Predictions of a model fitted to DFT for materials that may not exist.

| compound | space group | system | theory | ΔM$_{tot}$ per vacancy [Bohr magnetons] |
|---|---|---|---|---|
| Y$_6$O$_7$ | P-1, No. 2 | neutral V$_{O}$ center | ML-r2SCAN | 0.001 |